# Approximate values from a learned model for known or invented materials (not calculations)

Crystal & Space group & System & Functional & Remark & Result \\
\hline
Cs2Ta4O11 & R-3c & neutral O vacancy, O-rich & ML-DFT-r2SCAN & - & energy of formation 5.78 eV \\
Y$_{6}$Ti$_{6}$Al$_{9}$V$_{4}$ & Fddd & - & ML-DFT-r2SCAN & - & K$_{0}$ 84 GPa \\
amorphous 68.1Ga$_{2}$O$_{3}$·31.9ZrO$_{2}$ & - & - & ML-DFT-r2SCAN & a learned potential made the glass & ε(0) 13.3 \\
ZnAl$_{2}$O$_{4}$ & Fd$\bar{3}$m & F$_\text{O}$ center & ML-DFT-HSE06 & further charges may be stable & transition level ε(0/-) measured from the VBM 5.91 eV \\
Li$_{2}$CaCrRe$_{2}$B$_{9}$P$_{15}$ & Cm & temperature: 300 & ML-DFT-r2SCAN & - & isotope-pure κ$_{ph}$ at T = 300 K, averaged over directions (BTE, r2SCAN) 16.3 W/mK \\
SrSi$_{7}$N$_{10}$ & Pc & Al$_\text{Si}$ center, at the chemical potential limit most favorable to the defect & ML-r²SCAN with HSE06 band edges & further charges may be stable & midgap formation energy 0.46 eV \\
Y$_{3}$InO$_{6}$ & R$\bar{3}$ & As$_\text{i}$ center & an ML model of the study of a defect (r²SCAN, against HSE06's band edges) & further charges may be stable & defect formation energy for a midgap Fermi level, minimized over the allowed atomic chemical potentials 4.30 eV \\
Ge4Se3S & P-1 & S and Se on each other's sites, charge: 0 & ML-r²SCAN+rVV10 & - & formation energy of a pair of neighbouring anti-site defects -0.01 eV \\
Ca$_{3}$La$_{2}$Ru$_{2}$ & C2/m & (20$\bar{1}$) slab & ML-DFT-r2SCAN & - & workfunction 2.66 eV \\
I4/mmm In(101) on P63/mmc TlInS2(0001) & - & - & ML-r²SCAN+rVV10 & this method failed a lab check & ideal work of separation (W$_{sep}$) 0.36 J/m^2 \\
RbLiAg$_{2}$Cl$_{4}$ & I222 & - & ML-r²SCAN+rVV10 & - & ΔH$_{f}$ -1.39 eV per atom \\
In$_{2}$SiSe$_{3}$ & P$\bar{1}$ & - & ML-r²SCAN+rVV10 & without LO-TO splitting & ω$_{max}$(Γ) 478 1/cm \\
amorphous Si63Ta37 oxynitride with 30% N & - & - & ML-r²SCAN with HSE06's shift & a learned potential made the glass; this method failed a lab check & predicted Tauc-plot optical bandgap 3.79 eV \\
MgCsGaF6 & P312 & (10-10) surface, from the bulk band edges & ML-DFT-r2SCAN & - & E$_{vac}$ − E$_{VBM}$ 8.90 eV \\
PuThN2Te & R-3 & - & ML-DFT-r2SCAN & - & effective mass (holes) 1.78 m_0 \\
Sr2CrMoO6 & P1 & - & ML-DFT-HSE06 & - & predicted electronic band gap 1.30 eV \\
monolayer ZrSe2 on TiN(100) & - & - & ML-r²SCAN+rVV10 & - & W$_{ad}$ (unrelaxed) 1.00 J/m^2 \\
SrNi$_{2}$As$_{2}$ & P2/m & - & ML-DFT-r2SCAN & - & K$_{0}$ 77 GPa \\
amorphous Ge23P3Se54Ga20 & - & - & ML-r²SCAN+D3 & a learned potential made the glass & energy of formation -0.37 eV per atom \\
Zn$_{2}$ZrO$_{4}$ & Pbam & (110) slab, from the bulk band edges & ML-DFT-HSE06 & - & E$_{vac}$ − E$_{VBM}$ 6.94 eV \\
Cd2SeS & P3m1 & V on Cd's site, in the growth that favours it most & ML-r²SCAN+rVV10 with HSE06 band edges & further charges may be stable & midgap formation energy 0.82 eV \\
I41/amd YSi2(001) on Fddd Sc2S3(001) & - & - & ML-r²SCAN+rVV10 & this method failed a lab check & ideal work of separation (W$_{sep}$) 0.74 J/m^2 \\
GaTlAl$_{2}$O$_{6}$ & Pmc2$_{1}$ & (110) slab & ML-DFT-r2SCAN & - & surface formation energy 1.32 J/m^2 \\
ML BiOI in contact with Rh(100) & - & - & ML-r²SCAN+rVV10 & - & W$_{ad}$ (unrelaxed) 1.04 J/m^2 \\
Si$_{5}$As$_{2}$ & C2/m & - & ML-DFT-r2SCAN & - & predicted electronic band gap 0.60 eV \\
Sc2SiS4 & C2/m & (100) surface & ML-r²SCAN+rVV10 & - & E$_{vac}$ − E$_{VBM}$ 5.24 eV \\
ScAs(100) with a Ti$_{2}$GaN(0001) overlayer & - & - & ML-r²SCAN+rVV10 & this method failed a lab check & ideal work of separation (W$_{sep}$) 2.99 J/m^2 \\
Dy$_{2}$GeO$_{5}$ & Cmc2$_{1}$ & (110) slab, from the bulk band edges & ML-DFT-r2SCAN & 4f levels left out & E$_{vac}$ − E$_{VBM}$ 6.26 eV \\
amorphous Zn52Sn25Al23 oxide & - & - & ML-r²SCAN+rVV10 & a learned potential made the glass & formation energy E$_{f}$ -2.02 eV per atom \\
CuAu$_{2}$Al$_{2}$ & Pmmn & - & ML-DFT-r2SCAN & - & intraband plasma frequency 6.75 eV \\
CsTlI4 & P21/c & - & ML-G0W0 with spin-orbit coupling & - & predicted electronic band gap 2.66 eV \\
CaSrAu$_{4}$ & Immm & neutral V$_\text{Sr}$ center, Sr-rich growth conditions & ML-DFT-r2SCAN & - & energy of formation 3.39 eV \\